At the ML-r²SCAN+rVV10 level, glassy Hf–Zr–Ba–O (21.7 at.% Hf, 10.5 at.% Zr, 1.7 at.% Ba and 66.1 at.% O) (remark: a learned potential made the glass) shows a density ρ of 7.97 g/cm3.

At the ML-r²SCAN+rVV10 level, glassy Ta–La–Pb–O (15.8 at.% Ta, 11.6 at.% La, 7.7 at.% Pb and 64.8 at.% O) (remark: a learned potential made the glass) shows a density ρ of 7.59 g/cm3.

According to ML-r²SCAN, non-crystalline FeHfP (atomic ratio Fe:Hf:P = 53:22:25) (remark: a learned potential made the glass) has a density ρ of 9.25 g/cm3.

According to ML-r²SCAN, glassy GeSiB (atomic ratio Ge:Si:B = 79:12:9) (remark: a learned potential made the glass) has a density ρ of 5.07 g/cm3.

At the ML-r²SCAN+rVV10 level, amorphous Ge60Te26Se14 (remark: a learned potential made the glass) shows a density ρ of 5.27 g/cm3.

At the ML-r²SCAN+rVV10 level, glassy Ga–Al–Zn–O (25.5 at.% Ga, 9.9 at.% Al, 5.8 at.% Zn and 58.8 at.% O) (remark: a learned potential made the glass) shows a density ρ of 4.75 g/cm3.

According to ML-r²SCAN+rVV10, glassy InSiSbTe (atomic ratio In:Si:Sb:Te = 19:18:13:50) (remark: a learned potential made the glass) has a density ρ of 5.26 g/cm3.

According to ML-r²SCAN+rVV10, glassy GaScNbSb (atomic ratio Ga:Sc:Nb:Sb = 35:6:2:57) (remark: a learned potential made the glass) has a density ρ of 5.81 g/cm3.

At the ML-r²SCAN+rVV10 level, glassy Si–Ca–O (21.6 at.% Si, 17.6 at.% Ca and 60.8 at.% O) (remark: a learned potential made the glass) shows a density ρ of 2.75 g/cm3.

At the ML-r²SCAN+rVV10 level, glassy InGeS (atomic ratio In:Ge:S = 36:10:54) (remark: a learned potential made the glass) shows a density ρ of 4.65 g/cm3.

At the ML-r²SCAN+rVV10 level, amorphous Ni55Al37B8 oxynitride with 41% N (remark: a learned potential made the glass) shows a density ρ of 4.20 g/cm3.

At the ML-r²SCAN+rVV10 level, amorphous Ge34S51Te15 (remark: a learned potential made the glass) shows a density ρ of 3.46 g/cm3.